Surrogate-model predictions

Crystal  Symmetry  System  Theory  Remark  Result
gallium nitride  -  P-for-N substitution next to interstitial Mn (P(N)–Mn(i))  ML-estimated hybrid DFT (HSE06)  shallow levels aren't counted  transition level above valence band (+1/0) 2.48 eV
bixbyite indium oxide  -  interstitial C next to interstitial Li (C(i)–Li(i))  ML-predicted hybrid DFT (HSE06)  shallow levels aren't counted  transition level below conduction band (+4/+3) 1.64 eV
cubic Sc2O3  Ia-3  Fe on Sc's site next to N on O's site  surrogate hybrid DFT (HSE06)  shallow levels aren't counted  transition level above valence band (0/-1) 2.44 eV
rhombohedral lanthanum aluminate  R-3c  Co(i) diffusion, neutral charge state  ML-estimated DFT (r2SCAN)  -  migration barrier 1.32 eV